Estimates, from a fitted model

pretty sure the ML-estimated lattice thermal conductivity of Sn3Pr5 is 1.85 W/(m K)